Machine-learning estimates for real and hypothetical materials (not simulated directly):

With ML-HSE06 hybrid DFT, we obtain for tetragonal MoMgI$_{4}$ [P4$_{1}$22] a predicted bandgap energy of 3.03 eV.
With ML-r²SCAN on a learned potential's paths, we obtain for Ta migration by the interstitial mechanism in ZnTaN2 [R3m] (path: the easiest) an E$_{m}$ of 1.23 eV.
Calculations on the NbC (100)/1L PtTe$_{2}$ junction with ML-r²SCAN+rVV10 with HSE06 band edges (remark: this method failed a lab check) yield an n-type Schottky barrier height of 0.50 eV.
With ML-r²SCAN+U and HSE06, we obtain for orthorhombic MgV$_{2}$O(AsO$_{4}$)$_{2}$ [Pnma] an optical dielectric constant of 3.58.
With ML-r²SCAN+U and HSE06, we obtain for FeIn2SnO6 [C2] a static dielectric constant of 12.1.
With ML-r2SCAN meta-GGA, we obtain for amorphous Ho39Ti38Zr23 oxide (remark: a learned potential made the glass) a static dielectric constant ε$_{0}$ of 21.9.
Calculations on the (104) surface of Sr4Mg3Ga [P4/mmm] with ML-r2SCAN meta-GGA yield an electron work function of 2.90 eV.
Calculations on NaOH in bilayer form with ML-r²SCAN+rVV10 (remark: this method failed a lab check) yield an interfacial work of separation of 0.379 J/m2.
With ML-HSE06 hybrid DFT, we obtain for SrZn2TiTaN5 [Cc] a static dielectric constant of 13.1.
With ML-HSE06 hybrid DFT, we obtain for tetragonal CaY$_{2}$O$_{4}$ [I4$_{1}$/amd] (remark: without LO-TO splitting) a top zone-centre optical mode of 583 1/cm.
Calculations on trigonal GaZrTe$_{3}$Cl [P-3m1] with ML-r²SCAN+D4 yield a predicted bandgap energy of 0.04 eV.
Calculations on the junction between Al$_{0.4375}$Ga$_{0.5625}$N and In$_{0.0625}$Al$_{0.9375}$N on Al$_{0.5625}$Ga$_{0.4375}$N(10−10) with ML-HSE06+SOC (remark: this method failed a lab check) yield a conduction band step from Al$_{0.4375}$Ga$_{0.5625}$N to In$_{0.0625}$Al$_{0.9375}$N of 0.35 eV.